KRbAl2Si2S8 (P2/c), neutral vacant S site, sulfur-rich environment | ML-r2SCAN | E_f: 2.51 eV